Machine-learning estimates, not calculations

| compound | theory | remark | W_sep [J m⁻²] |
|---|---|---|---|
| platinum digermanide (110) deposited on Zr₅Al₃C(101̄0) | ML-predicted r2SCAN+rVV10 | - | 2.76 |
| chromium(111) deposited on lead(110) | ML-predicted r2SCAN+rVV10 | - | 2.4 |
| sodium(100) deposited on strontium oxide (100) | ML-predicted r2SCAN+rVV10 | this method failed a lab check: work of separation | 0.37 |
| AuSn₄(110) deposited on SrMg₂Bi₂(101̄1) | ML-predicted r2SCAN+rVV10 | this method failed a lab check: work of separation | 0.6 |
| terbium monotelluride (100) deposited on dititanium nitride (110) | ML-predicted r2SCAN+rVV10 | - | 2.03 |
| Pt₂Ge₃(001) deposited on hexagonal cadmium sulfide (101̄0) | ML-predicted r2SCAN+rVV10 | this method failed a lab check: work of separation | 0.94 |
| Hf₃Al₃C₅(0001) deposited on nickel germanide (001) | ML-predicted r2SCAN+rVV10 | - | 2.63 |
| dysprosium(101̄0) deposited on FeNi₃(110) | ML-predicted r2SCAN+rVV10 | - | 3.74 |
| strontium disulfide (001) deposited on aluminum antimonide (110) | ML-predicted r2SCAN+rVV10 | - | 1.73 |
| PrHg(111) deposited on Mn₂Au(110) | ML-predicted r2SCAN+rVV10 | - | 2.13 |
| Fd-3m La2Zr2O7(110) on Fd-3m La2Hf2O7(110) | ML-predicted r2SCAN+rVV10 | - | 2.36 |
| Ru₅Si₃(110) deposited on copper indium sulfide (110) | ML-predicted r2SCAN+rVV10 | this method failed a lab check: work of separation | 2.21 |
| CaIr₂P₂(0001) deposited on zirconium diselenide (0001) | ML-predicted r2SCAN+rVV10 | - | 0.95 |
| thorium(110) deposited on KLaO₂(101̄4) | ML-predicted r2SCAN+rVV10 | this method failed a lab check: work of separation | 1.13 |
| Pa-3 PtAs2(100) on Fm-3m GeTe(100) | ML-predicted r2SCAN+rVV10 | - | 1.43 |
| Ti₃InN(111) deposited on Cr₃C(010) | ML-predicted r2SCAN+rVV10 | - | 5 |
| C2/m Nb6C5(110) on I41/amd MoB(001) | ML-predicted r2SCAN+rVV10 | - | 3.94 |
| iridium oxide (101) deposited on neodymium aluminate (0001) | ML-predicted r2SCAN+rVV10 | this method failed a lab check: work of separation | 2.08 |
| cobalt disilicide (110) deposited on LaMg₃(111) | ML-predicted r2SCAN+rVV10 | - | 2.98 |
| YbPd(110) deposited on Ti₆O(101̄0) | ML-predicted r2SCAN+rVV10 | - | 2.8 |
| Cmcm Nb2B3(010) on Cmcm InBr(010) | ML-predicted r2SCAN+rVV10 | this method failed a lab check: work of separation | 1.35 |
| ruthenium(0001) deposited on platinum diselenide (0001) | ML-predicted r2SCAN+rVV10 | - | 1.97 |
| bcc tungsten(110) deposited on nickel nitride (0001) | ML-predicted r2SCAN+rVV10 | - | 5.64 |
| Imm2 Cu2GeTe3(010) on Cmcm NaAlF4(010) | ML-predicted r2SCAN+rVV10 | this method failed a lab check: work of separation | 0.18 |
| cobalt distannide (101) deposited on aluminum(111) | ML-predicted r2SCAN+rVV10 | - | 1.49 |
| Fm-3m HoTe(100) on I41/amd WB(001) | ML-predicted r2SCAN+rVV10 | - | 2.08 |
| Pm-3m ScPt(110) on Pbcn Mo2C(010) | ML-predicted r2SCAN+rVV10 | - | 3.4 |
| potassium lanthanum sulfide (0001) deposited on calcium iodide (0001) | ML-predicted r2SCAN+rVV10 | - | 0.17 |
| molybdenum disilicide (001) deposited on AuSn(101̄1) | ML-predicted r2SCAN+rVV10 | - | 2.08 |
| HoRh(110) deposited on hexagonal lanthanum(0001) | ML-predicted r2SCAN+rVV10 | - | 2.31 |
| iron(111) deposited on tetragonal barium titanate (100) | ML-predicted r2SCAN+rVV10 | this method failed a lab check: work of separation | 2.05 |
| ruthenium aluminide (110) deposited on V₂B₃(010) | ML-predicted r2SCAN+rVV10 | - | 4.91 |